Compound  Symmetry  Method  Imaginary permittivity ε″ at 633 nm
Mo4SiGeC2  P-6m2  ML-r2SCAN  21.4
Sr2GaSi2  C2/m  ML-r2SCAN  9.8
tetragonal Ce49CoPt4Rh21  No. 123  ML-r2SCAN  22.1
hexagonal TmTaB4  No. 191  ML-r2SCAN  21.6
YbTa4Al2BS9  C2/c  ML-r2SCAN+rVV10  5.2
FeSiO  R3  ML-r2SCAN  12.2
Pt2Ag2Au5  P-1  ML-r2SCAN  14.9
Y6MnSi2S3  C2/m  ML-r2SCAN+rVV10  10.8
orthorhombic LaRhGe2  No. 63  ML-r2SCAN  13.3
cubic YNiPtSn  No. 216  ML-r2SCAN  15.2
Pt3B2Sb3  P2/m  ML-r2SCAN  22.5
tetragonal Nb14MoIr  No. 123  ML-r2SCAN  27.1
monoclinic Ra3Mg3AlGa5  No. 6  ML-r2SCAN  23.5
monoclinic La4NiGe  No. 15  ML-r2SCAN  20.3
tetragonal Sc4IrPd3  No. 123  ML-r2SCAN  7.8
monoclinic Ca3RuGe3  No. 12  ML-r2SCAN  13.8
cubic AlW4Se8  No. 216  ML-r2SCAN  5.5
monoclinic HRhCl5  No. 15  ML-r2SCAN  2.3
monoclinic WMo3Re4  No. 6  ML-r2SCAN  30.8
tetragonal AuSb2As  No. 99  ML-r2SCAN  22.6
tetragonal Ba2IrCuBi  No. 123  ML-r2SCAN+rVV10  12.2
tetragonal SmMnSi  No. 129  ML-r2SCAN  19.4
InTiNi2Sn2  R3m  ML-r2SCAN  23.6
Ti6MnFe4Ni  P21/c  ML-r2SCAN  24.7